These notes report only estimates from a machine-learned model of what the named methods would give, not calculations or measurements. Some random noise has been added.

Here the binding energy of the complex (neutral pair from neutral constituents, positive = bound) for the H(i)–O(S) complex in cubic zinc sulfide is given by estimated HSE06 as 2.01 eV.
When rhombohedral MoB2-type MoB2(10-14) coated with Sn(100), with titanium at a dose of 4.3e14 cm^-2 at the boundary (remark: not checked against measurements) is treated with estimated r²SCAN, the work of adhesion (energy per area to part the interface into relaxed surfaces, leaving the impurity where the energy is lower) is 1.9 J/m².
Note on an interstitial vanadium atom neighboring a S atom occupying an O lattice site in cuprite (cuprous oxide): complex binding energy (positive means attraction) for neutral defects with estimated HSE06 is -0.4 eV.
System: Br on O's site next to Li on Hf's site in HfO2 (Pca21); functional: estimated HSE06; binding energy (positive if they attract) (between neutral defects): 7.01 eV.
The estimated r²SCAN prediction for the best-site segregation energy of hydrogen at an interstitial site where ScSi meets Ge(110) (remark: an idealized interface) is -1.7 eV.
